Estimates from a network trained on simulations for possibly hypothetical materials:

Calculations on a Zr6O2I(10-10) slab (P-31m) with ML-r²SCAN yield a vacuum work function of 3.2 eV.